Machine-learning estimates for real and hypothetical materials (not first-principles results):

compound; symmetry; theory; net moment [μB/atom]
Nb2RuS6; Cm; ML-r2SCAN; 0.000